Surrogate-model predictions

Crystal & Functional & Remark & Result \\
\hline
I4mm BaSrTi2O6(100) [perovskite (110)] on Pnma SrSnO3(001) & ML-estimated r2SCAN+rVV10 & - & work of separation per unit area 2.9 J m-2 \\
Pm-3m TmAu(110) on I4/mmm NbGa3(101) & ML-estimated r2SCAN+rVV10 & - & work of separation per unit area 2.6 J m-2 \\
4H-CdBr2 (0001)/cubic ZnS (111)B stack & ML-estimated r2SCAN+rVV10 & - & work of separation per unit area 0.2 J m-2 \\
W (110)–Sr-terminated SrZrO3 (010) interface & ML-estimated r2SCAN+rVV10 & this method failed a lab check: a work of adhesion's change between two substrates & interface separation energy 1.2 J m-2 \\
trigonal V6C5 (0001)/β-Ta2N (0001) stack & ML-estimated r2SCAN+rVV10 & - & work of separation per unit area 7.1 J m-2 \\
Fm-3m GdSb(100) on Im-3m Cs(110) & ML-estimated r2SCAN+rVV10 & - & work of separation per unit area 0.9 J m-2 \\
cubic TbHg (100)/bcc Cs (110) stack & ML-estimated r2SCAN+rVV10 & - & work of separation per unit area 0.6 J m-2 \\
F-43m TiNiSn(100) on Cmcm Sr3Sn2O7(100) & ML-estimated r2SCAN+rVV10 & - & work of separation per unit area 1.4 J m-2 \\
Fm-3m Rh(111) on P-6m2 ZrTe(10-10) & ML-estimated r2SCAN+rVV10 & - & work of separation per unit area 1.9 J m-2 \\
tetragonal V8N (110)/cubic YSb (100) stack & ML-estimated r2SCAN+rVV10 & - & work of separation per unit area 2.6 J m-2 \\
kagome CoSn (0001)/cubic YN (100) stack & ML-estimated r2SCAN+rVV10 & this method failed a lab check: work of separation & work of separation per unit area 1.5 J m-2 \\
fcc Au (111)/tetragonal Rb2HgO2 (001) stack & ML-estimated r2SCAN+rVV10 & this method failed a lab check: work of separation & work of separation per unit area 0.4 J m-2 \\